Estimates, from a fitted model

Columns: ML-estimated high-frequency dielectric constant; ML-estimated bandgap [electron-volts]; ML-estimated enthalpy of formation [eV/atom]; ML-estimated Debye temperature [kelvin]
Sr$_{0.15}$Ca$_{0.85}$MoO$_4$ is 3.72, 4.41, -2.7, 393
Cs2ZnSnTe4 (Fddd) is 5.7, 1.37, -0.78, 124
Cu$_2$ZnSnS$_{0.56}$Se$_{3.44}$ is 8.7, 1.09, -0.49, 253
Na$_2$Cd$_8$SbAs$_7$ is 13.9, 0.63, -0.23, 190
LiNbSiO5 is 3.68, 4.42, -2.9, 566
Mg0.9Mn0.1O is 3.12, 5.26, -3.0, 848
Mg$_6$SiGe$_2$ is 13.8, 0.72, -0.33, 501
Zn$_{1.4}$Co$_{1.6}$O$_4$ is 5.7, 1.57, -1.5, 468